rhombohedral SrCu6O4 (space group R3, No. 146); ML-r2SCAN+U; hole mass 3.13 m_e
glassy ZnSiAsSe (atomic ratio Zn:Si:As:Se = 30:12:28:30); ML-r2SCAN+rVV10 (remark: a learned potential made the glass); Young's modulus 39.2 GPa
tetragonal ordered Ti0.8Hf0.2Rh (space group P4/mmm, No. 123); ML-r2SCAN; predicted band gap 0.00 eV
triclinic C21H23NO5S (space group P1, No. 1); ML-r2SCAN+rVV10; predicted band gap 3.40 eV
interface of HgZnTe (Hg fraction 0.0625) with indium phosphide on a (110) ZnTe substrate; ML-HSE06+SOC (remark: this method failed a lab check); electron barrier from the first layer into the second -1.17 eV
orthorhombic germanium monophosphide (space group Pbca, No. 61), neutral missing Ge atom, germanium chemical potential at its upper limit; ML-r2SCAN; defect formation energy 1.87 eV
triclinic CuScGeS4 (space group P1, No. 1); ML-r2SCAN (remark: without LO-TO splitting); top optical phonon 406 cm⁻¹
monoclinic BiGaS3 (space group P21/m, No. 11); ML-r2SCAN+rVV10 (remark: without LO-TO splitting); top optical phonon 381 cm⁻¹